{"formula": "InO₁₀S₄Sc₃Ti₄", "sg": "I4/mmm", "xc": "ML-r2SCAN+SOC", "conduction spin splitting coefficient α [eV Å]": 0.0000}